Properties predicted by machine learning for materials that may not exist.

Formula; Functional; Remark; Elastic modulus [GPa]
amorphous Ga66Al24Zr10 oxide; ML-r2SCAN+rVV10; a learned potential made the glass; 126